Estimates for ideal, clean interfaces

estimated r²SCAN+rVV10 predicts that CuAu(101) on O-ended PtCoO2(01−11) (delafossite structure) (remark: this method has passed no lab check, and failed one on pairs that react) has a W_sep of 1.8 J m⁻².